Within ML-HSE06 hybrid DFT, GdCs4O8 (P-43m) is found to have an estimated band gap of 0.35 eV.
As$_7$PO$_{20}$ (P1, no. 1) was studied in ML-HSE06 hybrid DFT, where its high-frequency dielectric constant equals 3.35.